Surrogate-model predictions

ML-estimated r2SCAN meta-GGA run on tetragonal zirconium(IV) oxide (space group P4₂/nmc, #137), S diffusing interstitially, charge state +2 finished: migration barrier = 1.34 eV